A fitted model's guesses (not first-principles results).

At the ML-r2SCAN meta-GGA level, Ca2Zn6Ga (space group P-3m1) shows an imaginary dielectric function ε2(633 nm) of 17.8.